These calculated values have been blurred a little, so none is exact

formula, symmetry, system, functional, remark, result
β-Ga2O3, C2/m, complex of Ti incorporated on the Ga sublattice and Hf incorporated on the Ga sublattice, approximate DFT-HSE06, -, "association energy (Fermi level at the host's own trapped hole's level, positive if bound) -0.07 eV"
diamond (C), -, complex of a native C interstitial and a B substitutional, approximate DFT-HSE06, -, "association energy (B_C′ + C_i^{•} + h⁺ -> (B_C-C_i)^{•}, positive if bound) 2.68 eV"
baddeleyite (ZrO2), -, complex of H in an interstitial position and F incorporated on the O sublattice, approximate DFT-HSE06, -, "association energy (F_O^{•} + H_i′ -> (F_O-H_i)^{×}, positive if bound) 0.43 eV"
quartz (SiO2), P3_221, complex of an O vacancy defect and C incorporated on the O sublattice, approximate DFT-HSE06, C_O–v_O(+1) has rearranged away from the named sites, "association energy (C_O^{•} + Vac_O^{×} -> (C_O-Vac_O)^{•}, positive if bound) 3.36 eV"
monoclinic HfO2, -, complex of Sr incorporated on the Hf sublattice and Sr incorporated on the Hf sublattice, approximate DFT-HSE06, -, "association energy (n-type limit, EF = Ec, positive if bound) -0.59 eV"
diamond-cubic Ge, Fd-3m, complex of a N substitutional and a Ga substitutional, approximate DFT-HSE06, -, "association energy (Ga_Ge′ + N_Ge^{•} -> (Ga_Ge-N_Ge)^{×}, positive if bound) 0.65 eV"
diamond cubic Si, Fd-3m, In on Si's site next to P on Si's site, approximate DFT-HSE06, -, "association energy (p-type limit, EF = Ev, positive if bound) 0.66 eV"
wurtzite GaN, P63mc, As on N's site next to In on Ga's site, approximate DFT-HSE06, -, "association energy (As_N^{×} + In_Ga^{×} -> (As_N-In_Ga)^{×}, positive if bound) -0.33 eV"
wurtzite AlN, P63mc, Y on Al's site next to Zn on Al's site, approximate DFT-HSE06, -, "association energy (Y_Al^{×} + Zn_Al^{×} -> (Y_Al-Zn_Al)^{×}, positive if bound) 0.04 eV"
zinc-blende GaAs, -, complex of a Ga-on-As antisite and Cu incorporated on the Ga sublattice, approximate DFT-HSE06, Cu_Ga–Ga_As can rearrange into a lower defect, "association energy (Cu_Ga′ + Ga_As^{×} -> (Cu_Ga-Ga_As)′, positive if bound) 1.43 eV"
indium gallium zinc oxide InGaZnO4, P2/m, "complex of F in an interstitial position and Sn incorporated on the In sublattice, ordered mixed crystal", approximate DFT-HSE06, Sn_In–F_i(+2) can rearrange into a lower defect; Sn_In–F_i can rearrange into a lower defect; F_i can rearrange into a lower defect, "association energy (p-type limit, EF = Ev, positive if bound) -0.62 eV"
zinc-blende GaP, -, complex of a Ga vacancy defect and Si incorporated on the Ga sublattice, approximate DFT-HSE06, Si_Ga–v_Ga can rearrange into a lower defect; v_Ga can rearrange into a lower defect, "association energy (n-type limit, EF = Ec, positive if bound) 1.19 eV"
ordered Hf0.5Zr0.5O2, Pc, "complex of H in an interstitial position and Ta incorporated on the Hf sublattice, ordered mixed crystal", approximate DFT-HSE06, -, "association energy (Ta_Hf^{•} + H_i′ -> (Ta_Hf-H_i)^{×}, positive if bound) 0.35 eV"
rutile SnO2, -, complex of Ga incorporated on the Sn sublattice and Ga incorporated on the Sn sublattice, approximate DFT-HSE06, -, "association energy (Ga_Sn^{×} + Ga_Sn^{×} -> (Ga_Sn-Ga_Sn)^{×}, positive if bound) 0.23 eV"
4H-SiC, P6_3mc, complex of B incorporated on the Si sublattice and B incorporated on the Si sublattice, approximate DFT-HSE06, -, "association energy (n-type limit, EF = Ec, positive if bound) -0.48 eV"
α-Al2O3, R-3c, Hf on Al's site next to Zn on Al's site, approximate DFT-HSE06, -, "association energy (Hf_Al^{•} + Zn_Al′ -> (Hf_Al-Zn_Al)^{×}, positive if bound) 0.88 eV"
bixbyite In2O3, Ia-3, complex of F in an interstitial position and an In vacancy defect, approximate DFT-HSE06, v_In–F_i(0) can rearrange into a lower defect; the host may rearrange around v_In–F_i(0); v_In–F_i can rearrange into a lower defect; v_In(+2) can rearrange into a lower defect; the host may rearrange around v_In(+2); F_i(+1) can rearrange into a lower defect; F_i can rearrange into a lower defect, "association energy (Fermi level at the host's own trapped hole's level, positive if bound) -0.08 eV"
rutile GeO2, -, complex of Ga incorporated on the Ge sublattice and F incorporated on the O sublattice, approximate DFT-HSE06, -, "association energy (EF = Ev + Eg/2, positive if bound) 0.5 eV"
rutile TiO2, P42/mnm, Nb on Ti's site next to a vacancy of Ti, approximate DFT-HSE06, sensitive to the host's soft mode, "association energy (Nb_Ti^{•} + Vac_Ti′′′′ -> (Nb_Ti-Vac_Ti)′′′, positive if bound) 0.43 eV"